A fitted model's guesses (not calculations).

Calculations on non-crystalline SiAlBOx (Si:Al:B = 60:34:6) with ML-r2SCAN+rVV10 (remark: a learned potential made the glass) yield a ρ of 2.38 g/cc.
Calculations on a-Nb–P (79 at.% Nb and 21 at.% P) with ML-r2SCAN meta-GGA (remark: a learned potential made the glass) yield a ρ of 7.65 g/cc.
With ML-r2SCAN+rVV10, we obtain for non-crystalline Zr-B-O-N (cation ratio Zr:B = 58:42, N/(N+O) = 0.26) (remark: a learned potential made the glass) a ρ of 4.46 g/cc.
Calculations on non-crystalline NbTeOx (Nb:Te = 60:40) with ML-r2SCAN+rVV10 (remark: a learned potential made the glass) yield a ρ of 4.80 g/cc.